Estimates, from a fitted model

ML-estimated band gap [eV]:
Cs4PtBi2Cl12 = 2.0
Sr1.75Ba0.25PbO4 = 1.9
Cs2SiBr6 = 3.7
Cd3Tl2Te2 (space group R-3m) = 0.64
BaCu2Ge0.27Sn0.73Se4 = 1.6
Tl4Te11Ta2 = 0.48
Bi0.7Dy0.3VO4 = 2.6
Ba1.724H2.447Br0.3F0.7 = 3.3
Rb3NiAs3S7 = 1.6
BaGe2B2O8 = 5.3
Mg(ScO2)2 = 5.9
CdH2 = 3.4
ZnIn2Ag2S5 = 2.0
Ce3Si2BrO8 = 3.6
K0.85Rb0.15TaS5 = 2.0
GeGaSbO4 = 3.1